# Surrogate-model predictions for real and hypothetical materials

1L phosphorene/Ru (0001)
functional: ML-r2SCAN+rVV10
work of adhesion W_adh for rigid separation: 3.80 J m⁻²

hexagonal In1 Lu1 O3 [P6_3/mmc], (10-11) surface, from the bulk band edges
functional: ML-HSE06
ionisation energy: 5.93 eV

monoclinic As1 Bi2 K1 O6 [P2_1]
functional: ML-r2SCAN+rVV10
hole effective mass: 4.2 m0

monoclinic Hf4 Li1 Na1 S12 Sc2 [Pm]
functional: ML-r2SCAN+rVV10
static k value: 19.2

tetragonal Ag1 Ga1 S2 [I-42d], substitutional Ni on the Ga site (Ni_{Ga})
functional: ML-r2SCAN with HSE06 band edges
remark: further charges may be stable
acceptor level (0/−1) above E_v: 0.91 eV

monoclinic Al1 Ga8 In3 Sb12 [P2_1/c]
functional: ML-r2SCAN+rVV10
shear modulus of elasticity: 29.3 GPa

trigonal Hg1 Mg1 Se2 [P3m1], H interstitial (H_{i})
functional: ML-DD-RSH-CAM
remark: further charges may be stable
donor level (+1/0) above E_v: 1.59 eV

KZn4AsP2 [R-3m], (0001) surface, from the bulk band edges
functional: ML-r2SCAN
ionisation energy: 1.72 eV

orthorhombic Cd1 Hf2 O6 Sr1 [Cmcm], (001) surface, from the bulk band edges
functional: ML-HSE06
ionisation energy: 6.32 eV

trigonal Ba1 Cu2 S4 Sn1 [P3_121], substitutional Bi on the Sn site (Bi_{Sn})
functional: ML-r2SCAN with HSE06 band edges
remark: further charges may be stable
acceptor level (0/−1) above E_v: 0.58 eV

CuCoAuSe3 [C2/m]
functional: ML-HSE06
predicted band gap E_g: 0.00 eV

orthorhombic O3 Se1 Sr1 [Pca2_1]
functional: ML-r2SCAN+rVV10
electron band mass: 2.06 m0